Estimates, from a fitted model

The ML-estimated ΔH_f of Sr4N2O11 equals -1.80 eV/at.. The ML-estimated bulk modulus of BTe equals 34.2 GPa.